Approximate values from a learned model for known or invented materials (not first-principles results)

[ML-DFT-r2SCAN] AlCd/a-ZrO₂ gate stack (remark: a learned potential made the glass; this method failed a lab check): effective work function (EWF) = 3.63 eV
[ML-DFT-r2SCAN] Ag₁₃Au₃ in P-62m, #189: Drude plasma frequency = 7.57 eV
[ML-DFT-r2SCAN] YGa6 on ZnTe(110): specific interfacial energy = 0.07 J/m2
[ML-DFT-HSE06] CsRe(PO₄)₂ in P-3, #147: estimated energy gap = 1.43 eV
[ML-r²SCAN+rVV10] HfGeI (2L) (remark: this method failed a lab check): work of adhesion = 0.323 J/m2
[ML-r²SCAN+rVV10 with HSE06 band edges] tetragonal Hf₂Si(001) on top of orthorhombic KAs(001) (remark: this method failed a lab check): Schottky barrier to the conduction band = 0.66 eV
[ML-DFT-r2SCAN] Zr₂Ti₄Nb₅AlGa₃C₈(100) in Pmmn, #59: work function = 4.07 eV
[ML-DFT-r2SCAN] BaPt₆Al₁₂(01-12) in R-3m, #166: specific surface energy = 1.36 J/m2